Estimates, from a fitted model

ML-estimated volume per atom V₀ [Å³ per atom]
AlBr3I6N3P3: 32.1
AuO8RbTe2: 15.11
NiLi2: 13.75
PH9S2O4 (P21/c): 11.34
TaBeSrO4F: 12.36
Ge2Te7Br6: 33.1
GeGa2C4Pb4O17: 12.88
Li2P2MoO9 (C2/c): 12.61
Cs6Mn2Hg3Te11Se2: 38.6
BaSeCNBr: 25.6
AuCsI4: 42.5
CuV2Rb3S12: 25.4
Mo7Zr2Dy2O28: 16.00
NbMo2MgO8: 11.34
CdH16Se8S8N20Cl4: 14.95
Ni2P2C12O7: 16.86
YAs2IO9: 14.27
Au3Gd (P63/mmc, no. 194): 19.70
AlErB4: 10.11
KGa(MoO4)2: 16.03
NdKO2: 17.65
YbZn11: 15.96
Ga6S: 20.7
Sn3Mn2S3: 21.9